Surrogate-model predictions

At the ML-predicted r2SCAN+rVV10 level, LiI (100) on top of NaBr (100) shows an ideal work of separation of 0.42 J/m^2.

According to ML-predicted r2SCAN+rVV10, Ca4Bi2O (001) on top of Rb2S (111) has an ideal work of separation of 0.42 J/m^2.

According to ML-predicted r2SCAN+rVV10, TaC (100) on top of YB4 (001) has an ideal work of separation of 2.29 J/m^2.

At the ML-predicted r2SCAN+rVV10 level, Y3Ge5 (001) on top of Ir3Ge7 (100) shows an ideal work of separation of 1.95 J/m^2.

According to ML-predicted r2SCAN+rVV10, cubic TaN (100) on top of Ca (110) has an ideal work of separation of 1.47 J/m^2.

At the ML-predicted r2SCAN+rVV10 level, BaWO4 (001) on top of tetragonal PbTiO3 (100) shows an ideal work of separation of 1.23 J/m^2.

At the ML-predicted r2SCAN+rVV10 level, SiO2 (001) (P41212) on top of SrIn2P2 (0001) shows an ideal work of separation of 1.51 J/m^2.

According to ML-predicted r2SCAN+rVV10, Pd2B (010) on top of Mo (100) has an ideal work of separation of 4.03 J/m^2.

According to ML-predicted r2SCAN+rVV10, ErSb (100) on top of Ru2B3 (10-10) has an ideal work of separation of 2.32 J/m^2.

According to ML-predicted r2SCAN+rVV10, Zr5Te4 (110) on top of triclinic HfZrO4 (110) [baddeleyite (110)] (remark: this method failed a lab check: work of separation) has an ideal work of separation of 1.25 J/m^2.

At the ML-predicted r2SCAN+rVV10 level, Fm-3m Co(110) on Imma BaPbO3(121) (remark: this method failed a lab check: work of separation) shows an ideal work of separation of 3.19 J/m^2.

At the ML-predicted r2SCAN+rVV10 level, Hf3Si2 (100) on top of AgInSe2 (110) (remark: this method failed a lab check: work of separation) shows an ideal work of separation of 2.38 J/m^2.